Surrogate-model predictions

Calculations on substitutional C on the N sublattice paired with Sr in place of one Si atom in orthorhombic Si2N2O with estimated HSE06 (remark: shallow levels aren't counted) yield a -2/-3 thermodynamic level (from VBM) of 4.48 eV.
Calculations on a Co_i interstitial paired with a nickel atom at an interstitial site in silicon with surrogate HSE06 (remark: shallow levels aren't counted) yield a ε(+1/0) above the valence band maximum of 1.02 eV.
With estimated HSE06, we obtain for the 1NN complex of Si occupying one N site with Ge at a site normally held by Al in wurtzite AlN (remark: shallow levels aren't counted) a ε(+2/+1) − E_V of 1.47 eV.
With surrogate HSE06, we obtain for substitutional Ga on the C site in the first coordination shell of a single Be atom replacing Si in 3C-SiC (F-43m) (remark: shallow levels aren't counted) a transition level for +1/0 relative to the VBM of 0.68 eV.
Calculations on the Mg_Hf-Mo_Hf complex in monoclinic HfO2 (P21/c) with ML-predicted HSE06 (remark: shallow levels aren't counted) yield a ε(0/-1) − E_V of 3.09 eV.
Calculations on a complex of an As_N substitution and hafnium at a boron site in c-BN with surrogate HSE06 (remark: shallow levels aren't counted) yield a ε(0/-1) above the valence band maximum of 4.74 eV.
With estimated HSE06, we obtain for a nearest-neighbor pair of Pd on the Ge site and Ag at a Si site in zinc-blende SiGe (F-43m) (an ordered alloy) (remark: shallow levels aren't counted) a -1/-2 thermodynamic level (from VBM) of 0.85 eV.
With ML-HSE06, we obtain for C on Ga's site next to interstitial Ga in hexagonal GaN (remark: shallow levels aren't counted) a +1/0 level, VBM-referenced of 2.88 eV.
With estimated HSE06, we obtain for a complex of a Be_Al substitution and Mg replacing an Al atom in sapphire (Al2O3) (remark: shallow levels aren't counted) a ε(0/-1) − E_V of 1.35 eV.
Calculations on substitutional C on the As sublattice next to Li on the B site in cubic BAs (F-43m) with surrogate HSE06 (remark: shallow levels aren't counted) yield a transition level above valence band (0/-1) of 0.33 eV.
With surrogate HSE06, we obtain for As on O's site next to Na on Y's site in C-type Y2O3 (remark: shallow levels aren't counted) a ε(+1/0) above the valence band maximum of 2.61 eV.
Calculations on the Zr vacancy in the first coordination shell of a vacancy on the Zr sublattice in monoclinic ZrO2 with ML-estimated HSE06 (remark: shallow levels aren't counted) yield a transition level above valence band (-2/-3) of 2.15 eV.
Calculations on the Te_O-Co_i complex in ceria (CeO2) (Fm-3m) with ML-HSE06 (remark: shallow levels aren't counted) yield an energy of the +8/+7 transition above the valence band top of 0.13 eV.
Calculations on C on O's site next to interstitial Fe in hexagonal La2O3 (P-3m1) with ML-estimated HSE06 (remark: shallow levels aren't counted) yield a (+8/+7) level measured from the valence band maximum of 1.69 eV.